Please note that all values here are machine-learned estimates of the indicated method's results, not actual calculations or measurements. Some random noise has been added.

The best-site segregation energy (interface minus semiconductor interior) that ML-r2SCAN assigns to TaGe2 on Si(001) with a single Mn interstitial at the interface (remark: an idealized interface) is -1.4 eV.
ML-r2SCAN predicts the segregation energy per atom (most stable interface position minus a position inside the semiconductor) for the YNi/Si(001) heterointerface hosting the Te-on-Si substitution (remark: an idealized interface) to be -1.89 eV.
Next is Br on C's site next to Na on Si's site in 4H-SiC (P63mc), where ML-HSE06 puts the binding energy of the complex (positive if bound) for neutral pair from neutral constituents at 5.24 eV.
Our ML-HSE06 estimate of the cluster binding energy (isolated neutral vacancy and dopants minus the neutral cluster) for the vacancy-dopant cluster Al2NV in silicon-I is 4.13 eV.
ML-r2SCAN predicts the solute segregation energy (energy with the dopant at its preferred interface site less that with it in the semiconductor) for Ag at an interstitial site at the junction of ScRh3 and SiGe(001) (remark: an idealized interface) to be about -2.2 eV.
The value we adopt for the ML-r2SCAN+rVV10 interfacial work of separation of β-gallia-type Al2O3(100) covered first with B at 11.2 atoms per nm² and then with Sb(0001) (remark: this method failed a lab check: a work of adhesion's change between two substrates) is 0.28 J/m2.
In the case of the defect in diamond-cubic Ge made by adding an extra Pt atom between lattice sites to a cluster of three Zn substituted next to a vacancy (remark: all defects neutral), the incremental interstitial binding energy from ML-HSE06 is 2.7 eV.
We report the ML-r2SCAN bulk-to-interface segregation energy for the Be_Si substitutional defect at the interface between YPt2 (relaxed from COD 2310882) and Si(110) (remark: an idealized interface) as -2.0 eV.
For the Pd/Si(110) heterointerface hosting one N atom in an interstitial position (remark: an idealized interface), ML-r2SCAN gives the segregation energy per atom (most stable interface position minus a position inside the semiconductor) as -1.5 eV.
The entry for the S interstitial sitting between the Hf4CuSi4 film and the Si(110) surface (remark: an idealized interface) records the ML-r2SCAN interface segregation energy (lowest-energy interface site minus semiconductor bulk site) as -3.02 eV.
Turning to P on Si's site next to Zn on Si's site in diamond cubic Si (Fd-3m), the ML-HSE06 E_bind (neutral pair from neutral constituents, energy released on pairing) amounts to 2.04 eV.
We report the ML-HSE06 pair binding energy (positive means attraction) for neutral pair from neutral constituents for the $\mathrm{Zr_{i}}$-$\mathrm{Ta_{Si}}$ complex in Si$_2$N$_2$O (Cmc2$_1$, no. 36) as 1.34 eV.
What does ML-HSE06 give for the binding energy E_b (positive = bound) for neutral defects of a defect pair of a substitutional indium dopant and interstitial aluminum in diamond cubic elemental silicon? about 2.1 eV.
For the incremental interstitial binding energy for diamond cubic Si (Fd-3m) containing an interstitial Hf atom attached to a vacancy whose nearest neighbours include four Ge (remark: all defects neutral), the ML-HSE06 value is about 2.9 eV.
The binding energy (neutral pair from neutral constituents, positive if bound) for the F–Au complex (Fᵢ–Auᵢ) in zinc-blende GeSi (ordered arrangement of the alloy atoms), according to ML-HSE06, is about 1.50 eV.
Question: For the Hf5Ge3 (Mn5Si3 type)/Ge(111) interface with a single H interstitial (remark: an idealized interface), what is the solute segregation energy (energy with the dopant at its preferred interface site less that with it in the semiconductor) in ML-r2SCAN? Answer: -1.75 eV.
